Compound & Symmetry & Functional & Predicted surface gap [eV] \\
\hline
Ta$_2$Mg$_2$O$_7$ (10$\bar{1}$) & P2$_1$/c, No. 14 & ML-r²SCAN & 3.86 \\